Ga2Te6As2Pb9S29 [P21/m] / ML-DFT (r2SCAN) / electronic part of the relative permittivity at the r²SCAN level 8.7
CeHf3O8 [P-1] / ML-DFT (r2SCAN) / electronic part of the relative permittivity at the r²SCAN level 5.06
Pr2Lu4Zn6O15 [P42/mmc] / ML-DFT (r2SCAN) / electronic contribution to the dielectric constant 4.30
KPO2N2H4 [P43212] / ML-DFT (r2SCAN) / electronic contribution to the dielectric constant 2.42
LiLa3GeS7 [P63] / ML-DFT (r2SCAN) / electronic contribution to the dielectric constant 6.28
PrBi2O4I [P4/mmm] / ML-hybrid DFT (HSE06) / electronic contribution to the dielectric constant 5.82
CdMn2UO6 [P1] / ML-r2SCAN+U and HSE06 / electronic contribution to the dielectric constant 4.74
BCl3 [I4/mcm] / ML-hybrid DFT (HSE06) / electronic contribution to the dielectric constant 2.46
Mg2Ga2O5 [P1] / ML-DFT (r2SCAN) / electronic part of the relative permittivity at the r²SCAN level 3.38
Ba3Mg2Ge3O11 [R32] / ML-DFT (r2SCAN) / electronic part of the relative permittivity at the r²SCAN level 3.25
Cs2HfMo3O12 [R32] / ML-hybrid DFT (HSE06) / electronic contribution to the dielectric constant 2.94
MgBeTe2 [I-42d] / ML-r2SCAN and r2SCAN+rVV10 / electronic contribution to the dielectric constant 6.02
ScAgF4 [I41/a] / ML-hybrid DFT (HSE06) / electronic contribution to the dielectric constant 2.59
KBO2N5 [P21/c] / ML-DFT (r2SCAN) / electronic contribution to the dielectric constant 2.42
Ba2AsSe4S [P1] / ML-r2SCAN and r2SCAN+rVV10 / electronic contribution to the dielectric constant 6.60
YSbS3 [R-3m] / ML-r2SCAN and r2SCAN+rVV10 / electronic contribution to the dielectric constant 8.3
SnB3O6 [Pa-3] / ML-DFT (r2SCAN) / electronic contribution to the dielectric constant 2.56
MgSe [P3221] / ML-r2SCAN and r2SCAN+rVV10 / electronic contribution to the dielectric constant 4.66
RbLiGeO3 [Pnma] / ML-DFT (r2SCAN) / electronic contribution to the dielectric constant 2.77
Ag3Sn3Bi6IrS18 [Pm] / ML-r2SCANh / electronic contribution to the dielectric constant 9.3
BeZrSiO5 [P-1] / ML-DFT (r2SCAN) / electronic contribution to the dielectric constant 3.59
RbSb [P21/c] / ML-r2SCAN and r2SCAN+rVV10 / electronic contribution to the dielectric constant 6.92
Na2CdGeO4 [Pmn21] / ML-DFT (r2SCAN) / electronic contribution to the dielectric constant 3.01
ZnMoSO6 [P21212] / ML-DFT (r2SCAN) / electronic part of the relative permittivity at the r²SCAN level 3.75